At the ML-r²SCAN level, Ca$_{3}$Ga$_{6}$O$_{14}$Sr$_{2}$ (P-1) shows a heat of formation of -2.59 eV/atom.
At the ML-HSE06 level, a (011)-oriented AgLi$_{3}$Se$_{2}$ surface (Ibam) (from the bulk band edges) shows an ionization potential (IP) of 5.06 eV.